Estimates for ideal, clean interfaces

orthorhombic Pd2B(110)/rhombohedral RbSmS2(0001) / surrogate r2SCAN+rVV10 (remark: this method failed a lab check: work of separation) / work per unit area to separate the interface into two free surfaces 0.62 J/m2
orthorhombic Y3Ge5(010)/cubic RbI(110) / surrogate r2SCAN+rVV10 (remark: this method failed a lab check: work of separation) / work per unit area to separate the interface into two free surfaces 0.43 J/m2